A fitted model's guesses for possibly hypothetical materials (not first-principles results)

With ML-HSE06 hybrid DFT, we obtain for amorphous Si43Mg36Ta21 oxide (remark: a learned potential made the glass) an estimated electronic gap counting tail states of 5.19 eV. Calculations on Sr0.62Si0.21La0.17Ox glass with ML-r2SCAN meta-GGA (remark: a learned potential made the glass) yield an estimated electronic gap counting tail states of 3.57 eV. With ML-r²SCAN+D3, we obtain for Te0.64Se0.19Si0.12Sb0.05 glass (remark: a learned potential made the glass) an estimated electronic gap not counting tail states of 1.10 eV. Calculations on magnesium silicon tantalum oxynitride glass (Mg0.63Si0.26Ta0.11O1.261N0.11) with ML-r2SCAN meta-GGA (remark: a learned potential made the glass) yield an estimated electronic gap counting tail states of 3.63 eV. With ML-HSE06 hybrid DFT, we obtain for Te0.62Se0.15As0.14Si0.09 glass (remark: a learned potential made the glass) an estimated electronic gap not counting tail states of 1.47 eV. With ML-HSE06 hybrid DFT, we obtain for silicon yttrium aluminum oxynitride glass (Si0.57Y0.33Al0.1O1.298N0.325) (remark: a learned potential made the glass) an estimated electronic gap counting tail states of 4.72 eV. Calculations on Ti0.67Si0.28Ta0.05Ox glass with ML-HSE06 hybrid DFT (remark: a learned potential made the glass) yield an estimated electronic gap counting tail states of 4.13 eV. Calculations on amorphous Sb90Y10 oxide with ML-HSE06 hybrid DFT (remark: a learned potential made the glass) yield an estimated electronic gap counting tail states of 3.51 eV. With ML-r2SCAN meta-GGA, we obtain for silicon aluminum oxynitride glass (Si0.81Al0.19O1.293N0.408) (remark: a learned potential made the glass) an estimated electronic gap counting tail states of 3.99 eV. With ML-r2SCAN meta-GGA, we obtain for Ti0.53Si0.43La0.04Ox glass (remark: a learned potential made the glass) an estimated electronic gap counting tail states of 3.07 eV. Calculations on amorphous Mg52Si31Sc17 oxide with ML-HSE06 hybrid DFT (remark: a learned potential made the glass) yield an estimated electronic gap counting tail states of 5.34 eV. With ML-r²SCAN+D3, we obtain for S0.85Si0.12Se0.03 glass (remark: a learned potential made the glass) an estimated electronic gap not counting tail states of 2.56 eV. With ML-HSE06 hybrid DFT, we obtain for amorphous Si43Al32Y25 oxynitride with 7% N (remark: a learned potential made the glass) an estimated electronic gap counting tail states of 5.02 eV. With ML-HSE06 hybrid DFT, we obtain for amorphous Te11Ga12Ta6Se71 (remark: a learned potential made the glass) an estimated electronic gap not counting tail states of 1.72 eV. With ML-r²SCAN+D3, we obtain for Si0.58Ge0.35Sb0.07 glass (remark: a learned potential made the glass) an estimated electronic gap not counting tail states of 1.57 eV. Calculations on Si0.42Al0.36Sc0.22Ox glass with ML-HSE06 hybrid DFT (remark: a learned potential made the glass) yield an estimated electronic gap counting tail states of 5.59 eV. Calculations on silicon strontium titanium oxynitride glass (Si0.64Sr0.29Ti0.07O1.1N0.407) with ML-HSE06 hybrid DFT (remark: a learned potential made the glass) yield an estimated electronic gap counting tail states of 3.57 eV. With ML-r2SCAN meta-GGA, we obtain for germanium yttrium oxynitride glass (Ge0.77Y0.23O1.191N0.463) (remark: a learned potential made the glass) an estimated electronic gap counting tail states of 2.93 eV. With ML-r2SCAN meta-GGA, we obtain for Mg0.34Si0.34La0.32Ox glass (remark: a learned potential made the glass) an estimated electronic gap counting tail states of 4.33 eV. Calculations on amorphous Si39Al32Ta18Sc11 oxynitride with 6% N with ML-r2SCAN meta-GGA (remark: a learned potential made the glass) yield an estimated electronic gap counting tail states of 3.53 eV. With ML-r²SCAN+D3, we obtain for Te0.85Si0.1Ga0.05 glass (remark: a learned potential made the glass) an estimated electronic gap not counting tail states of 0.96 eV. Calculations on amorphous Al12Ge8Se62Ga18 with ML-r²SCAN+D3 (remark: a learned potential made the glass) yield an estimated electronic gap not counting tail states of 1.80 eV. With ML-HSE06 hybrid DFT, we obtain for Al0.49Si0.29Y0.22Ox glass (remark: a learned potential made the glass) an estimated electronic gap counting tail states of 5.55 eV. Calculations on amorphous As87Al13 oxynitride with 19% N with ML-r2SCAN meta-GGA (remark: a learned potential made the glass) yield an estimated electronic gap counting tail states of 2.72 eV.